Estimated by a model fitted to DFT

compound & space group & system & method & result \\
\hline
zinc-blende InP & F-43m & Be on In's site next to Mo on In's site & ML-HSE & E_b for (Be_In–Mo_In)^{0} formed from Be_In^{-1} + Mo_In^{+1} (> 0 is attractive) 0.29 eV \\
molybdenite (molybdenum(IV) sulfide) & No. 194 & vacant sulfur site complexed with tin replacing molybdenum & ML-HSE & E_b for (Sn_Mo–Va_S)^{-1} formed from Sn_Mo^{-1} + Va_S^{0} (> 0 is attractive) 0.86 eV \\
ZnO (zinc monoxide) & - & strontium replacing zinc complexed with gallium replacing zinc & surrogate HSE & E_b for (Ga_Zn–Sr_Zn)^{+1} formed from Ga_Zn^{+1} + Sr_Zn^{0} (> 0 is attractive) 0.05 eV \\
β-Si3N4 & P63/m & Be on Si's site next to In on Si's site & estimated HSE & E_b for neutral pair from neutral constituents (> 0 is attractive) 1.01 eV \\
GaN (gallium mononitride) & - & gallium interstitial complexed with a gallium interstitial & ML-HSE & E_b for Fermi level at the valence band maximum (> 0 is attractive) -4.11 eV \\
α-Al2O3 & R-3c & I on O's site next to Zn on Al's site & estimated HSE & E_b for (I_O–Zn_Al)^{-2} formed from I_O^{-1} + Zn_Al^{-1} (> 0 is attractive) 0.33 eV \\
o-hafnium dioxide & No. 29 & oxygen interstitial complexed with boron replacing hafnium & ML-HSE & E_b for (B_Hf–O_i)^{-5} formed from B_Hf^{-3} + O_i^{-2} (> 0 is attractive) 0.08 eV \\
monoclinic ZrO2 & P21/c & interstitial K next to interstitial N & surrogate HSE & E_b for neutral pair from neutral constituents (> 0 is attractive) 3.18 eV \\
monoclinic InGaZnO4 (indium gallium zinc oxide) & No. 10 & arsenic replacing zinc complexed with aluminum replacing gallium, alloy in an ordered configuration & ML-HSE & E_b for Fermi level in the middle of the gap (> 0 is attractive) -0.01 eV \\
CuAu-I ordered InGaAs2 & P-4m2 & interstitial Ni next to interstitial Ni, an ordered alloy & ML-estimated HSE & E_b for (Ni_i–Ni_i)^{+2} formed from Ni_i^{+1} + Ni_i^{+1} (> 0 is attractive) 0.16 eV \\
rhombohedral lanthanum aluminum oxide & No. 167 & sulfur replacing oxygen complexed with sodium replacing lanthanum & ML-HSE & E_b for (Na_La–S_O)^{-2} formed from Na_La^{-2} + S_O^{0} (> 0 is attractive) 0.43 eV \\
Si (elemental silicon) & - & interstitial vanadium atom complexed with an interstitial nitrogen atom & ML-predicted HSE & E_b for (N_i–vanadium_i)^{0} formed from N_i^{-1} + vanadium_i^{+1} (> 0 is attractive) 2.29 eV \\
4H-carborundum & - & interstitial sodium atom complexed with a vacant silicon site & ML-predicted HSE & E_b for (Va_Si–Na_i)^{-1} formed from Va_Si^{-2} + Na_i^{+1} (> 0 is attractive) 2.67 eV \\
ceria (cerium(IV) oxide) & - & vacant oxygen site complexed with sodium replacing cerium & ML-predicted HSE & E_b for (Na_Ce–Va_O)^{-1} formed from Na_Ce^{-3} + Va_O^{+2} (> 0 is attractive) 1.46 eV \\
cubic diamond (carbon) & - & interstitial iron atom complexed with a monovacancy & estimated HSE & E_b for neutral pair from neutral constituents (> 0 is attractive) 8.03 eV \\
α-quartz silicon(IV) oxide & No. 154 & sodium replacing silicon complexed with nitrogen replacing oxygen & ML-HSE & E_b for (N_O–Na_Si)^{-3} formed from N_O^{-1} + Na_Si^{-2} (> 0 is attractive) -0.41 eV \\
monoclinic HfZrO4 (hafnium zirconate) & No. 7 & vacant zirconium site complexed with iron replacing hafnium, alloy in an ordered configuration & surrogate HSE & E_b for (Fe_Hf–Va_Zr)^{-2} formed from Fe_Hf^{-1} + Va_Zr^{-1} (> 0 is attractive) 0.32 eV \\
zircon-type hafnium(IV) silicate & - & zirconium replacing silicon complexed with tin replacing hafnium & ML-predicted HSE & E_b for neutral pair from neutral constituents (> 0 is attractive) 0.25 eV \\
c-indium sesquioxide & - & molybdenum replacing indium complexed with manganese replacing indium & ML-predicted HSE & E_b for (Mn_In–Mo_In)^{+4} formed from Mn_In^{+1} + Mo_In^{+3} (> 0 is attractive) -0.8 eV \\
hexagonal boron nitride & - & yttrium replacing boron complexed with barium replacing boron & ML-predicted HSE & E_b for Fermi level in the middle of the gap (> 0 is attractive) 0.8 eV \\
cubic yttrium(III) oxide & - & zirconium replacing yttrium complexed with sulfur replacing oxygen & ML-HSE & E_b for Fermi level at the conduction band minimum (> 0 is attractive) 0.59 eV \\
orthorhombic Si2N2O (disilicon dinitride oxide) & No. 36 & interstitial nickel atom complexed with an interstitial hydrogen atom & ML-predicted HSE & E_b for Fermi level in the middle of the gap (> 0 is attractive) 0.54 eV \\
GaAs (gallium monoarsenide) & - & interstitial manganese atom complexed with copper replacing gallium & ML-estimated HSE & E_b for Fermi level at the conduction band minimum (> 0 is attractive) 0.57 eV \\
AlN (aluminium nitride) & - & manganese replacing aluminum complexed with carbon replacing nitrogen & estimated HSE & E_b for (C_N–Mn_Al)^{+5} formed from C_N^{+3} + Mn_Al^{+2} (> 0 is attractive) 0.26 eV \\
Ge (germanium) & - & substitutional tellurium complexed with substitutional magnesium & surrogate HSE & E_b for (Mg_Ge–Te_Ge)^{0} formed from Mg_Ge^{-2} + Te_Ge^{+2} (> 0 is attractive) 1.54 eV \\
rutile GeO2 & P42/mnm & Ca on Ge's site next to a vacancy of O & estimated HSE & E_b for (Ca_Ge–Va_O)^{0} formed from Ca_Ge^{-2} + Va_O^{+2} (> 0 is attractive) 2.51 eV \\
GaSb (gallium(III) antimonide) & - & yttrium replacing gallium complexed with carbon replacing antimony & estimated HSE & E_b for neutral pair from neutral constituents (> 0 is attractive) 0.46 eV \\
beta-Ga2O3 & C2/m & Ca on Ga's site next to Si on O's site & ML-predicted HSE & E_b for Fermi level at the conduction band minimum (> 0 is attractive) -1.01 eV \\
A-lanthanum(III) oxide & - & yttrium replacing lanthanum complexed with phosphorus replacing lanthanum & estimated HSE & E_b for neutral pair from neutral constituents (> 0 is attractive) 0.22 eV \\
2H-tungsten(IV) sulfide & - & selenium replacing sulfur complexed with magnesium replacing tungsten & estimated HSE & E_b for neutral pair from neutral constituents (> 0 is attractive) 0.33 eV \\